crystal	space group	system	functional	migration energy ΔEm [eV]
Ta-V-Cu compound Ta₂VCu₉	P-4n2, tetragonal	migration of the Cu vacancy, path: the easiest	ML-r2SCAN on a learned potential's paths	0.78
ZrRhSi	Pnma	Rh migration by the interstitial mechanism, path: the easiest	ML-r2SCAN on a learned potential's paths	0.99